Calculated results with some random noise added

monoclinic hafnium oxide [P2_1/c, #14], lutetium–yttrium complex (Lu(Hf)–Y(Hf))
functional: approximate HSE06
E_bind for Lu(Hf)[-1] + Y(Hf)[-1] -> (Lu(Hf)–Y(Hf))[-2] (energy released on pairing): -0.53 eV

monoclinic ZrO2 [P21/c], Ca on Zr's site next to Ta on Zr's site
functional: approximate HSE06
remark: the host may rearrange around Ca_Zr–Ta_Zr(+1); the host may rearrange around Ca_Zr(0)
E_bind for Ca(Zr)[0] + Ta(Zr)[+1] -> (Ca(Zr)–Ta(Zr))[+1] (energy released on pairing): -0.14 eV